Predictions of a model fitted to DFT for materials that may not exist.

At the ML-r2SCAN+rVV10 level, the (101) surface of Na2ZnSiS4 [I-4] shows an E_vac − E_VBM of 5.35 eV.